tetragonal InAu4Mg5 [P4/mmm] by ML-r²SCAN → resistivity at 300 K 8.1 μΩ cm
Np2Be7Co2CuGe8 [C2] by ML-r²SCAN → resistivity at 300 K 68 μΩ cm